Rough figures, taken from calculations and perturbed at random.

Entry for P42/mnm SnO2(100) on Pnma SnSe(100): approximate r2SCAN+rVV10 with HSE06 band edges conduction band offset of SnO2 with respect to SnSe = -1.67 eV.
The minimum computed energy of the pair at 2.99 Å relative to the pair at its shortest separation (total charge +2) that approximate DFT-r2SCAN assigns to the O–C complex (O(N)–C(B)) in cubic BN is -0.89 eV.
The approximate DFT-r2SCAN number for the 3D migration energy barrier Em of migration of the Cr(Ti)–V(Ti) pair in rock-salt TiN (remark: The lowest form has the vacancy as far from the guest as the definition allows, so they may repel, and be kept together only by the definition) is 4.0 eV.
With the approximate DFT-r2SCAN functional, the segregation energy E_seg from the Si0.75Ge0.25 interior for Te_Ge or Te_Si at the Si0.75Ge0.25/Si(110) interface (0.6×10¹⁴ cm⁻²) (remark: the alloy is an ordered stand-in) works out to 0.09 eV.
As for migration of the P(Ge)–V(Ge) pair in diamond-cubic Ge (-2 charge state, unpaired electrons: 1) (remark: At the lowest form or the saddle a carrier is only weakly bound, and spreads over much of the supercell), the highest saddle-point energy for solute jumps with approximate DFT-r2SCAN comes out at 1.05 eV.
Estimated conduction band offset of Cu2WS4 with respect to MoSTe for monolayer copper tungsten sulfide stacked on monolayer MoSTe (approximate r2SCAN+rVV10 with HSE06 band edges): about -0.7 eV.
The table lists the approximate DFT-r2SCAN highest saddle-point energy for solute jumps for migration of the Ga(Zn)–V(Zn) pair in zinc-blende ZnTe (-1 charge state) as 1.6 eV.
The table lists the approximate DFT-HSE06 [1 0 0] migration barrier for Co migration by the interstitial mechanism in HfZrO4 (Pc, ordered ferroelectric, charge 0, unpaired electrons: 1) as 1.71 eV.
For the germanium(111) (Fd-3m)/magnesium silicide (111) (Fm-3m) heterojunction, the conduction band offset of Ge with respect to Mg2Si at the approximate r2SCAN+rVV10 with HSE06 band edges level of theory is about 0.55 eV.
We consider the vacancy–S complex (V(Ga)–S(As)) in CuAu-type In0.5Ga0.5As (ordered mixed crystal), for which the approximate DFT-HSE06 double acceptor level (2-/1-) above Ev is about 0.4 eV.
Result for O as an interstitial at the interface of Si0.5Ge0.5 on Si(001) (1.69×10¹⁴ per cm²) (remark: the alloy is an ordered stand-in), approximate DFT-HSE06 level, change in the band offsets of Si0.5Ge0.5 relative to Si: 0.08 eV.
